Surrogate-model predictions

Compound	Functional	Remark	Ideal work of separation [J/m^2]
P-3m1 PdTe2(0001) on Fm-3m ZrO2(110)	ML-estimated r2SCAN+rVV10	this method failed a lab check: work of separation	0.58
LiPd(10-10)/Mo2B(211)	ML-estimated r2SCAN+rVV10	-	3.69